Estimated by a model fitted to DFT

estimated hybrid DFT (HSE06) gives S_O–Y_Hf in HfO2 in Pca2_1, no. 29 a binding energy ((S_O–Y_Hf)^5+ formed from S_O^6+ + Y_Hf^-, positive if bound) of 1.32 eV.